Machine-learning estimates, not calculations

[ML-HSE06] hexagonal gallium nitride, vacancy-Be pair (V_{N}–Be_{i}): E_bind (energy released on pairing) for V_{N}¹⁻ + Be_{i}²⁺ → (V_{N}–Be_{i})¹⁺ = 2.68 eV